Estimates, from a fitted model

Columns: ML-estimated thermal conductivity [W/(m K)]; ML-estimated shear modulus [GPa]
Rb2Zn5S6, 1.72 20.3
K3AgS2, 1.46 8.8
Gd4Tm2Pt4O17, 2.88 78
K4O4Sr [P-1], 1.55 16.6
Cs3Bi2I6Br3, 0.201 6.8
Rb2HfBr6, 0.60 7.2
Al0.1Ga0.9P, 28.2 53
Rb2SrNd2Ti5O15, 2.00 88
Nb3FeS10, 2.37 27.4
CoSO, 7.7 60
Tl2InAlSe4, 0.472 15.1
BeAl1.99Cr0.01O4, 31.2 162
LiY0.99Er0.01F4, 5.6 35.4
KSbAs2, 1.23 10.2
Cu3AsSe3, 0.70 13.0
AuAs [Pbca], 5.0 20.2